{"formula": "zircon-type ErAsO4", "xc": "ML-HSE06 with spin-orbit coupling where it matters, over all directions", "electron effective mass [m_0]": 0.46}
{"formula": "MnAl6Sb2P4O23", "sg": "F-43m", "case": "(110) surface", "xc": "ML-r²SCAN", "specific surface energy [J m-2]": 0.99}